# Predictions of a model fitted to DFT for materials that may not exist (not calculations)

formula  symmetry  functional  remark  result
Zn2PN3(100) (Cmc21) with an In6S7(100) (P21/m) overlayer  -  ML-r²SCAN+rVV10  -  interface dipole 0.57 eV
AlCuPt6  No. 123  ML-DFT-r2SCAN  -  absorption of a small sphere in water (400 to 700 nm) 13.8 μm²/μm³
Ti3Mn5Ca3Sr5O24  No. 1  ML-r²SCAN+U  -  distance to the next conduction band of its spin 0.10 eV
Mn4LaSb12  No. 166  ML-DFT-r2SCAN  -  states at the Fermi level 0.427 per eV per atom
W3CuP4  Pm  ML-DFT-r2SCAN  -  Young's modulus 270 GPa
Ir2VTi3  No. 164  ML-DFT-r2SCAN  -  spin polarisation at Fermi level -51 %
K2SbBr6  No. 225  ML-r²SCAN+rVV10  -  reflectance (450 nm) 14.8 %
Si(111) with a La4Rh3 overlayer  -  ML-r²SCAN with HSE06 band edges  this method failed a lab check  hole barrier 0.74 eV
GeO2(100) (P42/mnm)/Nb2O5(001) (P21/m)  -  ML-r²SCAN+rVV10 with HSE06 band edges  -  conduction offset (film less substrate) -0.03 eV
GaNi2Cu  I4/mmm  ML-DFT-r2SCAN  -  interband ε2 (3 eV) 8.8
HgBa2S3  No. 62  ML-r²SCAN+rVV10 shifted to the HSE06 gap  -  estimated onset above band gap 0.105 eV
Ni2SbTe  No. 187  ML-DFT-r2SCAN  -  states at Fermi level with spin-orbit coupling 0.589 per eV per atom
GaOs6Y5  No. 71  ML-DFT-r2SCAN  -  interband ε2 (5 eV) 11.0
BaMg2P2(10-11) (P-3m1) with an YGe3(010) (Cmcm) overlayer  -  ML-r²SCAN+rVV10 with HSE06 band edges  this method failed a lab check  hole barrier 1.48 eV
Bi3In4Sb11Te3  No. 59  ML-r²SCAN+rVV10  -  mean sound speed 2.01 km/s
Cr2W3  No. 123  ML-DFT-r2SCAN  -  interband ε2 (3 eV) 24.1